Estimated by a model fitted to DFT

crystal & space group & case & functional & result \\
\hline
4H-silicon carbide & - & F replacing C adjacent to Au replacing Si (F$_{C}$–Au$_{Si}$) & ML-predicted HSE06 hybrid DFT & binding energy of the complex (> 0 is attractive) for E$_{F}$ at the CBM 3.04 eV \\
hexagonal gallium nitride & - & interstitial Li atom adjacent to P replacing Ga (Li$_{i}$–P$_{Ga}$) & ML-predicted HSE06 hybrid DFT & binding energy of the complex (> 0 is attractive) for neutral defects 0.58 eV \\
IGZO & P2/m, monoclinic & P replacing Ga adjacent to an In-on-Ga antisite defect (P$_{Ga}$–In$_{Ga}$), chemically ordered alloy & ML-HSE06 hybrid DFT & binding energy of the complex (> 0 is attractive) for E$_{F}$ at the VBM 0.05 eV \\
zinc-blende indium phosphide & F-43m, cubic & interstitial Cu atom adjacent to a missing In atom (Cu$_{i}$–v$_{In}$) & ML-estimated HSE06 hybrid DFT & binding energy of the complex (> 0 is attractive) for v$_{In}$[-] + Cu$_{i}$[+] -> (v$_{In}$–Cu$_{i}$)[0] 1.14 eV \\
zinc-blende GaP & F-43m & Be on Ga's site next to Fe on Ga's site & surrogate HSE06 hybrid DFT & binding energy of the complex (> 0 is attractive) for neutral defects 0.22 eV \\
CuAu-type As$_{2}$GaIn & - & P replacing In adjacent to Be replacing Ga (P$_{In}$–Be$_{Ga}$), chemically ordered alloy & ML-estimated HSE06 hybrid DFT & binding energy of the complex (> 0 is attractive) for neutral defects 0.96 eV \\
polar orthorhombic hafnium oxide & Pca2$_{1}$, orthorhombic & interstitial vanadium atom adjacent to Cd replacing Hf & ML-estimated HSE06 hybrid DFT & binding energy of the complex (> 0 is attractive) for E$_{F}$ at midgap 1.51 eV \\
diamond cubic silicon & - & interstitial Na atom adjacent to an interstitial Mn atom (Na$_{i}$–Mn$_{i}$) & ML-estimated HSE06 hybrid DFT & binding energy of the complex (> 0 is attractive) for Mn$_{i}$[0] + Na$_{i}$[+] -> (Mn$_{i}$–Na$_{i}$)[+] 0.26 eV \\
monoclinic zirconia & P2$_{1}$/c, monoclinic & Zn replacing Zr adjacent to Se replacing O (Zn$_{Zr}$–Se$_{O}$) & ML-HSE06 hybrid DFT & binding energy of the complex (> 0 is attractive) for Fermi level at the host's own trapped hole's level 2.37 eV \\
HZO & Pc, monoclinic & In replacing Zr adjacent to Ge replacing Hf (In$_{Zr}$–Ge$_{Hf}$), chemically ordered alloy & ML-estimated HSE06 hybrid DFT & binding energy of the complex (> 0 is attractive) for neutral defects 0.36 eV \\
2H-tungsten diselenide & P6$_{3}$/mmc, hexagonal & missing W atom adjacent to Lu replacing W (v$_{W}$–Lu$_{W}$) & ML-predicted HSE06 hybrid DFT & binding energy of the complex (> 0 is attractive) for neutral defects 1.93 eV \\
hexagonal La2O3 & P-3m1 & Ti on La's site next to interstitial O & ML-estimated HSE06 hybrid DFT & binding energy of the complex (> 0 is attractive) for Ti$_{La}$[+] + O$_{i}$[0] -> (Ti$_{La}$–O$_{i}$)[+] 0.19 eV \\
θ-Al2O3 & C2/m & Lu on Al's site next to interstitial H & estimated HSE06 hybrid DFT & binding energy of the complex (> 0 is attractive) for neutral defects 0.18 eV \\
wurtzite aluminum nitride & - & Y replacing Al adjacent to Cl replacing N (Y$_{Al}$–Cl$_{N}$) & ML-predicted HSE06 hybrid DFT & binding energy of the complex (> 0 is attractive) for neutral defects 0.4 eV \\
bixbyite indium oxide & Ia-3, cubic & interstitial H atom adjacent to Fe replacing In (H$_{i}$–Fe$_{In}$) & estimated HSE06 hybrid DFT & binding energy of the complex (> 0 is attractive) for E$_{F}$ at midgap 0.13 eV \\
alpha-germanium & - & substitutional Te atom adjacent to a substitutional P atom (Te$_{Ge}$–P$_{Ge}$) & surrogate HSE06 hybrid DFT & binding energy of the complex (> 0 is attractive) for neutral defects 0.33 eV \\
zinc-blende gallium arsenide & - & W replacing Ga adjacent to Cd replacing Ga (W$_{Ga}$–Cd$_{Ga}$) & ML-predicted HSE06 hybrid DFT & binding energy of the complex (> 0 is attractive) for Cd$_{Ga}$[-] + W$_{Ga}$[3+] -> (Cd$_{Ga}$–W$_{Ga}$)[2+] 0.77 eV \\
rutile tin dioxide & - & interstitial K atom adjacent to Ca replacing Sn (K$_{i}$–Ca$_{Sn}$) & ML-estimated HSE06 hybrid DFT & binding energy of the complex (> 0 is attractive) for E$_{F}$ at the CBM 1.2 eV \\
beta-silicon nitride & - & La replacing Si adjacent to La replacing Si (La$_{Si}$–La$_{Si}$) & estimated HSE06 hybrid DFT & binding energy of the complex (> 0 is attractive) for E$_{F}$ at midgap -0.26 eV \\
cubic zinc sulfide & - & Zn self-interstitial adjacent to Mg replacing Zn (Zn$_{i}$–Mg$_{Zn}$) & ML-estimated HSE06 hybrid DFT & binding energy of the complex (> 0 is attractive) for Mg$_{Zn}$[0] + Zn$_{i}$[0] -> (Mg$_{Zn}$–Zn$_{i}$)[0] 0.24 eV \\
cubic Y2O3 & Ia-3 & Zr on Y's site next to interstitial Na & ML-predicted HSE06 hybrid DFT & binding energy of the complex (> 0 is attractive) for Zr$_{Y}$[+] + Na$_{i}$[+] -> (Zr$_{Y}$–Na$_{i}$)[2+] -0.09 eV \\
cubic BAs & F-43m & Ca on B's site next to O on As's site & ML-predicted HSE06 hybrid DFT & binding energy of the complex (> 0 is attractive) for Ca$_{B}$[-] + O$_{As}$[0] -> (Ca$_{B}$–O$_{As}$)[-] 2.15 eV \\
beta-Ga2O3 & C2/m & C on Ga's site next to interstitial C & ML-estimated HSE06 hybrid DFT & binding energy of the complex (> 0 is attractive) for E$_{F}$ at the CBM 2.89 eV \\
quartz (silica) & P3$_{2}$21, trigonal & O self-interstitial adjacent to Cd replacing Si (O$_{i}$–Cd$_{Si}$) & surrogate HSE06 hybrid DFT & binding energy of the complex (> 0 is attractive) for Cd$_{Si}$[2-] + O$_{i}$[0] -> (Cd$_{Si}$–O$_{i}$)[2-] 0.33 eV \\